Chapter 3 focuses on La0.94Ru3Si0.4B1.6, with an ML-estimated lattice component of the thermal conductivity of 12.6 W/(m K). Chapter 3 focuses on Eu2P2Yb, with an ML-estimated lattice component of the thermal conductivity of 3.14 W/(m K). Chapter 3 focuses on CaCuHg, with an ML-estimated lattice component of the thermal conductivity of 1.73 W/(m K). Chapter 3 focuses on As2HgSr2, with an ML-estimated lattice component of the thermal conductivity of 1.00 W/(m K). Chapter 3 focuses on Sr0.9Sn0.1S, with an ML-estimated lattice component of the thermal conductivity of 1.03 W/(m K). Chapter 3 focuses on InSe3Si, with an ML-estimated lattice component of the thermal conductivity of 2.82 W/(m K).